Approximate values: calculated results with some random noise added.

In the case of oxygen-vacancy-assisted migration of oxygen-site fluorine in Al$_{2}$O$_{3}$ (alumina) (C2/m, θ-phase, q=+1) (remark: At the highest saddle the closed shell isn't the lowest electronic state), the migration barrier (along [0 1 0]) from approximate r2SCAN meta-GGA is 3.5 eV.
Modelling titanium-vacancy-assisted migration of titanium-site copper in Ti (titanium) (P6$_{3}$/mmc, hcp) with approximate r2SCAN meta-GGA, one finds that the activation energy of diffusion is about 3.51 eV.
For the hole barrier from the lower sheet into the upper of monolayer HfS$_{3}$ stacked on monolayer WSSe (remark: this method failed a lab check: barrier for holes), approximate r2SCAN+rVV10 with HSE06 band edges yields 1.2 eV.
Q: What is the approximate HSE06 hybrid DFT metastable transition level above valence band (-2/-3) for a nearest-neighbor Ta$_{\mathrm{Hf}}$–Sc$_{\mathrm{Hf}}$ pair in polar orthorhombic hafnium oxide (Pca2$_{1}$)? A: 5.49 eV.
Note that the approximate r2SCAN+rVV10 with HSE06 band edges valence offset (film less substrate) for the cubic BaZrO$_{3}$(100)/hexagonal CdS(10$\bar{1}$0) heterojunction is -0.57 eV.
We consider monolayer GaS stacked on monolayer Sb$_{2}$Te$_{2}$Se (remark: this method failed a lab check: barrier for holes), for which the approximate r2SCAN+rVV10 with HSE06 band edges hole barrier from the lower sheet into the upper is 2.3 eV.
